Properties predicted by machine learning (not simulated directly)

With ML-HSE, we obtain for copper in an interstitial position (Cuᵢ) in ordered CdSe₀.₅S₀.₅ in P3m1 (remark: further charges may be stable) a (+1/0) defect level above the top of the valence band of 1.75 eV.